crystal; theory; result
fcc Al(100)/cubic LaPt2(110) junction; ML-r2SCAN+rVV10; Φ(Al) − Φ(LaPt2) 0.8 eV
bcc Nb(110)/CsCl-type ThTe(110) junction; ML-r2SCAN+rVV10; Φ(Nb) − Φ(ThTe) 2.1 eV
trigonal PtSe2(0001)/tetragonal MoO2(101) junction; ML-r2SCAN+rVV10; Φ(PtSe2) − Φ(MoO2) 1.5 eV
orthorhombic FeAl3Si2(001)/tetragonal Mo3B2(100) junction; ML-r2SCAN+rVV10; Φ(FeAl3Si2) − Φ(Mo3B2) 0.4 eV
Fm-3m LaSb(100) on I4/mmm TiAl3(101); ML-r2SCAN+rVV10; Φ(LaSb) − Φ(TiAl3) -0.5 eV
fcc Co(100)/tetragonal TiAl3(001) junction; ML-r2SCAN+rVV10; Φ(Co) − Φ(TiAl3) 0.2 eV
rhombohedral Ti8C5(0001)/orthorhombic CoB(001) junction; ML-r2SCAN+rVV10; Φ(Ti8C5) − Φ(CoB) -0.2 eV
cubic V3Sn(110)/D03 LaMg3(100) junction; ML-r2SCAN+rVV10; Φ(V3Sn) − Φ(LaMg3) 0.6 eV
B2 TiTc(100)/cubic HfC(100) junction; ML-r2SCAN+rVV10; Φ(TiTc) − Φ(HfC) 0.0 eV
R-3m As(0001) on I4/mmm HfH2(101); ML-r2SCAN+rVV10; Φ(As) − Φ(HfH2) 0.6 eV
bcc W(111)/cubic VH2(110) junction; ML-r2SCAN+rVV10; Φ(W) − Φ(VH2) 0.4 eV
hexagonal Hf(10-11)/hexagonal NbB2(11-20) junction, coincidence cell 3; ML-r2SCAN+rVV10; Φ(Hf) − Φ(NbB2) -0.5 eV